Output of a DFT surrogate for real and hypothetical materials (not simulated directly)

ML-DFT (r2SCAN) run on Bi5Sn3S in P63/mcm finished: interband part of Im ε(ω) at a photon energy of 2 eV = 31.6